These calculated values have been blurred a little, so none is exact

Crystal	Symmetry	System	Theory	Remark	(+2/-2) charge transition level above the VBM [eV]
monoclinic hafnium(IV) oxide	No. 14	nearest-neighbor C(O)–Ba(Hf) pair	approximate HSE06	Ba_Hf–C_O(-2) has rearranged away from the named sites; the host may rearrange around Ba_Hf–C_O(-2)	2.92